- magnesium metasilicate (R-3), Mg self-interstitial, in the growth that favours it most: ML-r2SCAN with HSE06 band edges (remark: further charges may be stable) formation energy with Fermi level in mid gap 2.97 eV
- LiCuO (I4/mmm), Mg at the Li position, in the growth that favours it most: ML-r2SCAN with HSE06 band edges (remark: further charges may be stable) formation energy with Fermi level in mid gap 1.98 eV
- Ge3As2Te6 (R-3m), missing As atom, in the growth that favours it most: ML-r2SCAN+rVV10 with HSE06 band edges (remark: further charges may be stable) formation energy with Fermi level in mid gap -0.64 eV
- kesterite Na2ZnSnS4, Zn antisite on the Sn site, in the growth that favours it most: ML-r2SCAN with HSE06 band edges (remark: further charges may be stable) formation energy with Fermi level in mid gap 1.62 eV
- CaCr2Se4 (P-6m2), Cr antisite on the Ca site, in the growth that favours it most: ML-r2SCAN+rVV10 with HSE06 band edges (remark: further charges may be stable) formation energy with Fermi level in mid gap 0.77 eV
- FrCuZrSe3 (Cmcm), Sc at the Zr position: an ML model of the study of a defect (r2SCAN, against HSE06's band edges) (remark: further charges may be stable) defect's formation energy in mid-gap, under the growth that favours it -0.03 eV
- Sc3In2Sn2Sb3Se14 (C2/m), missing Sn atom, in the growth that favours it most: ML-r2SCAN+rVV10 with HSE06 band edges (remark: further charges may be stable) formation energy with Fermi level in mid gap 0.06 eV
- CeY5TaN8 (Immm), Rh at the Ce position, in the growth that favours it most: ML-r2SCAN with HSE06 band edges (remark: further charges may be stable) formation energy with Fermi level in mid gap 2.87 eV
- ZrCu2Ag2GeO6 (P4/mmm), missing Ag atom, in the growth that favours it most: ML-r2SCAN with HSE06 band edges (remark: further charges may be stable) formation energy with Fermi level in mid gap 0.32 eV
- Tb2SiI2 (R-3m), interstitial H atom: an ML model of the study of a defect (r2SCAN+rVV10, against HSE06's band edges) (remark: further charges may be stable) defect's formation energy in mid-gap, under the growth that favours it 0.56 eV
- Cd4CaTe5 (R3m), In at the Cd position, in the growth that favours it most: ML-r2SCAN+rVV10 with HSE06 band edges (remark: further charges may be stable) formation energy with Fermi level in mid gap 0.05 eV
- bismuth triselenide (Pnma), Pb at the Bi position, in the growth that favours it most: ML-r2SCAN+rVV10 with HSE06 band edges (remark: further charges may be stable) formation energy with Fermi level in mid gap 0.28 eV